Predictions of a model fitted to DFT for materials that may not exist:

We ran ML-r2SCAN on Zr$_{38}$Pt$_{39}$Cu$_9$B$_{14}$ amorphous alloy (remark: a learned potential made the glass) and found that its density is 11.56 g/cm³.
When a-Ge$_{25}$Sb$_{29}$Te$_{23}$Se$_{23}$ is calculated with ML-HSE06 (remark: a learned potential made the glass), the estimated gap without tail states is 1.36 eV.
We ran ML-r2SCAN on the orthorhombic ScCdO$_3$(100) surface (#62) and found that its surface energy is 0.96 J/m².
We ran ML-r2SCAN on orthorhombic Sc$_3$S (#21) and found that its estimated band gap is 0.00 eV.
We ran ML-HSE06 on Mn$_{\mathrm{As}}$ in trigonal CaAs$_2$O$_6$ (#162) (remark: further charges may be stable) and found that its transition level above valence band (+1/0) is 0.68 eV.
When BaTa2O6 (Cmcm) is calculated with ML-HSE06, the estimated band gap is 4.33 eV.
When tetragonal AlY$_2$Ca (#123) is calculated with ML-r2SCAN, the plasma frequency is 2.50 eV.
When hexagonal scandium disilicide (#191) is calculated with ML-r2SCAN, the bulk modulus is 102 GPa.